Estimates for ideal, clean interfaces

body-centered tetragonal In (110) on a tetragonal Ba$_4$Sb$_2$O (001) substrate by estimated r2SCAN+rVV10 (remark: this method failed a lab check: work of separation) → work of separation 0.9 J/m^2